Estimates for ideal, clean interfaces

ML-r2SCAN+rVV10 gives a film of Sb2Te2Se(0001) on SrF2(111) a work of separation W_sep of 0.25 J/m2.